Lu₂ScN₃ in P3̄m1
functional: ML-r²SCAN
G: 157 GPa

ScHgN in P2₁/m
functional: ML-r2SCAN+rVV10
G: 34.9 GPa

Sc3TiFe8B16 in Immm
functional: ML-r²SCAN
G: 184 GPa

Mg4IrPdSi2 in P-6m2
functional: ML-r²SCAN
G: 69 GPa

Cs₃Pt₆Pd₂Ge₄ in I4̄m2
functional: ML-r²SCAN
G: 18.9 GPa

Sr₃Mg₇Sn₄ in C2/m
functional: ML-r²SCAN
G: 29.1 GPa

BaTi(PO₄)₂ in C2/c
functional: ML-r²SCAN
G: 43.4 GPa

Zn4Ni3Sc5O16 in P-1
functional: ML-HSE
G: 67 GPa

NaLa₃MgO₆ in R3̄c
functional: ML-r²SCAN
G: 60 GPa

Mg₃CoO₄ in C2/m
functional: ML-r2SCAN+U
G: 118 GPa

Li3PSe2O2 in Pmn21
functional: ML-r²SCAN
G: 17.8 GPa

Y₆AlTe₃Se₂ in R3̄
functional: ML-r2SCAN+rVV10
G: 39.0 GPa

AgGa₃Al₃ in P1̄
functional: ML-r²SCAN
G: 16.9 GPa

AgC3N4Au2 in P21/c
functional: ML-r²SCAN
G: 9.0 GPa

Tl2Cu2GeS4 in Fmm2
functional: ML-r2SCAN+rVV10
G: 17.5 GPa

Hf6Ni4Ge2Te15 in R-3
functional: ML-r2SCAN+rVV10
G: 24.1 GPa